Surrogate-model predictions

surrogate hybrid DFT (HSE06) predicts that the Co interstitial adjacent to a substitutional Zn impurity at the Ga site in beta-Ga$_{2}$O$_{3}$ has a binding energy E$_{b}$ ($\mathrm{Zn_{Ga}}^{0}$ + $\mathrm{Co_{i}}^{2+}$ -> ($\mathrm{Zn_{Ga}}$-$\mathrm{Co_{i}}$)$^{2+}$, isolated defects minus complex) of 0.62 eV.
estimated hybrid DFT (HSE06) predicts that a substitutional Zr impurity at the Ga site adjacent to a substitutional Sr impurity at the Ga site in alpha-GaN has a binding energy E$_{b}$ (E$_{F}$ at the CBM, isolated defects minus complex) of 0.54 eV.
ML-hybrid DFT (HSE06) gives the Cu interstitial adjacent to a substitutional Al impurity at the Zn site in wurtzite ZnO (P6$_{3}$mc, no. 186) a binding energy E$_{b}$ (E$_{F}$ at midgap, isolated defects minus complex) of -0.55 eV.
surrogate hybrid DFT (HSE06) gives a nitrogen divacancy in sinoite (Si$_{2}$N$_{2}$O) a binding energy E$_{b}$ (neutral defects, isolated defects minus complex) of 1.53 eV.
ML-estimated hybrid DFT (HSE06) gives a substitutional Se impurity at the O site adjacent to a substitutional Na impurity at the In site in InGaZnO$_{4}$ (indium gallium zinc oxide) (P2/m, no. 10) (atomically ordered alloy) a binding energy E$_{b}$ ($\mathrm{Na_{In}}^{-}$ + $\mathrm{Se_{O}}^{+}$ -> ($\mathrm{Na_{In}}$-$\mathrm{Se_{O}}$)$^{0}$, isolated defects minus complex) of 2.11 eV.
estimated hybrid DFT (HSE06) gives a substitutional Nb impurity at the Si site adjacent to a substitutional La impurity at the Zr site in zircon (ZrSiO$_{4}$) a binding energy E$_{b}$ (neutral defects, isolated defects minus complex) of 4.56 eV.
estimated hybrid DFT (HSE06) gives the Cl interstitial adjacent to a substitutional Mg impurity at the C site in 4H-SiC a binding energy E$_{b}$ (neutral defects, isolated defects minus complex) of 3.57 eV.
estimated hybrid DFT (HSE06) gives a substitutional Mn impurity at the Al site adjacent to a substitutional Li impurity at the Al site in wurtzite AlN a binding energy E$_{b}$ ($\mathrm{Li_{Al}}^{2-}$ + $\mathrm{Mn_{Al}}^{0}$ -> ($\mathrm{Li_{Al}}$-$\mathrm{Mn_{Al}}$)$^{2-}$, isolated defects minus complex) of 0.35 eV.
ML-hybrid DFT (HSE06) gives a substitutional Sn impurity at the W site adjacent to a substitutional Hf impurity at the W site in tungstenite (WS$_{2}$) (P6$_{3}$/mmc, no. 194) a binding energy E$_{b}$ ($\mathrm{Hf_{W}}^{0}$ + $\mathrm{Sn_{W}}^{0}$ -> ($\mathrm{Hf_{W}}$-$\mathrm{Sn_{W}}$)$^{0}$, isolated defects minus complex) of 0.14 eV.
surrogate hybrid DFT (HSE06) gives the Na interstitial adjacent to an O vacancy in m-HfO$_{2}$ a binding energy E$_{b}$ (E$_{F}$ at midgap, isolated defects minus complex) of -0.13 eV.
estimated hybrid DFT (HSE06) gives the O interstitial adjacent to a substitutional As impurity in C (Fd-3m, no. 227) a binding energy E$_{b}$ ($\mathrm{As_{C}}^{+}$ + $\mathrm{O_{i}}^{2-}$ -> ($\mathrm{As_{C}}$-$\mathrm{O_{i}}$)$^{-}$, isolated defects minus complex) of 2.92 eV.
estimated hybrid DFT (HSE06) predicts that the Li interstitial adjacent to a substitutional Nb impurity at the Sc site in C-type Sc$_{2}$O$_{3}$ has a binding energy E$_{b}$ ($\mathrm{Nb_{Sc}}^{0}$ + $\mathrm{Li_{i}}^{+}$ -> ($\mathrm{Nb_{Sc}}$-$\mathrm{Li_{i}}$)$^{+}$, isolated defects minus complex) of 0.24 eV.
estimated hybrid DFT (HSE06) gives a substitutional Hf impurity at the Zr site adjacent to a substitutional C impurity at the Zr site in monoclinic ZrO$_{2}$ a binding energy E$_{b}$ ($\mathrm{C_{Zr}}^{3+}$ + $\mathrm{Hf_{Zr}}^{0}$ -> ($\mathrm{C_{Zr}}$-$\mathrm{Hf_{Zr}}$)$^{3+}$, isolated defects minus complex) of 0.05 eV.
ML-estimated hybrid DFT (HSE06) gives interstitial O adjacent to a substitutional La impurity at the In site in bixbyite In$_{2}$O$_{3}$ (Ia-3, no. 206) a binding energy E$_{b}$ ($\mathrm{La_{In}}^{0}$ + $\mathrm{O_{i}}^{0}$ -> ($\mathrm{La_{In}}$-$\mathrm{O_{i}}$)$^{0}$, isolated defects minus complex) of 0.51 eV.
ML-estimated hybrid DFT (HSE06) predicts that Se on P's site next to Ti on Ga's site in zinc-blende GaP (F-43m) has a binding energy E$_{b}$ (E$_{F}$ at midgap, isolated defects minus complex) of 0.21 eV.
ML-predicted hybrid DFT (HSE06) predicts that Mg on W's site next to Nb on W's site in 2H-WSe2 (P63/mmc) has a binding energy E$_{b}$ ($\mathrm{Mg_{W}}^{0}$ + $\mathrm{Nb_{W}}^{-}$ -> ($\mathrm{Mg_{W}}$-$\mathrm{Nb_{W}}$)$^{-}$, isolated defects minus complex) of 0.26 eV.
ML-estimated hybrid DFT (HSE06) predicts that a substitutional Ge impurity at the B site adjacent to a substitutional Ge impurity at the B site in cubic BAs has a binding energy E$_{b}$ (neutral defects, isolated defects minus complex) of -0.46 eV.
ML-predicted hybrid DFT (HSE06) predicts that a substitutional Zr impurity at the Ce site adjacent to a substitutional Ca impurity at the Ce site in fluorite CeO$_{2}$ has a binding energy E$_{b}$ (neutral defects, isolated defects minus complex) of 0.56 eV.
surrogate hybrid DFT (HSE06) gives the vanadium interstitial adjacent to a substitutional Zr impurity at the La site in hexagonal La$_{2}$O$_{3}$ (P-3m1, no. 164) a binding energy E$_{b}$ ($\mathrm{Zr_{La}}^{+}$ + $\mathrm{vanadium_{i}}^{0}$ -> ($\mathrm{Zr_{La}}$-$\mathrm{vanadium_{i}}$)$^{+}$, isolated defects minus complex) of 0.58 eV.
ML-hybrid DFT (HSE06) predicts that the Cl interstitial adjacent to a substitutional Sc impurity at the Ga site in zinc-blende GaAs has a binding energy E$_{b}$ (neutral defects, isolated defects minus complex) of 0.39 eV.
ML-predicted hybrid DFT (HSE06) gives the N interstitial adjacent to a substitutional Ga impurity at the Si site in alpha-quartz SiO$_{2}$ (P3$_{2}$21, no. 154) a binding energy E$_{b}$ ($\mathrm{Ga_{Si}}^{-}$ + $\mathrm{N_{i}}^{+}$ -> ($\mathrm{Ga_{Si}}$-$\mathrm{N_{i}}$)$^{0}$, isolated defects minus complex) of 1.82 eV.
ML-estimated hybrid DFT (HSE06) predicts that S on Ge's site next to Zn on Ge's site in diamond-cubic Ge (Fd-3m) has a binding energy E$_{b}$ ($\mathrm{S_{Ge}}^{2+}$ + $\mathrm{Zn_{Ge}}^{2-}$ -> ($\mathrm{S_{Ge}}$-$\mathrm{Zn_{Ge}}$)$^{0}$, isolated defects minus complex) of 1.73 eV.
estimated hybrid DFT (HSE06) predicts that a substitutional Zn impurity at the Si site adjacent to a substitutional Mn impurity at the Si site in β-Si$_{3}$N$_{4}$ (P6$_{3}$/m, no. 176) has a binding energy E$_{b}$ ($\mathrm{Mn_{Si}}^{-}$ + $\mathrm{Zn_{Si}}^{2-}$ -> ($\mathrm{Mn_{Si}}$-$\mathrm{Zn_{Si}}$)$^{3-}$, isolated defects minus complex) of -0.95 eV.
surrogate hybrid DFT (HSE06) predicts that Ge on Hf's site next to Sn on Si's site in HfSiO4 (I41/amd) has a binding energy E$_{b}$ ($\mathrm{Ge_{Hf}}^{0}$ + $\mathrm{Sn_{Si}}^{0}$ -> ($\mathrm{Ge_{Hf}}$-$\mathrm{Sn_{Si}}$)$^{0}$, isolated defects minus complex) of 0.42 eV.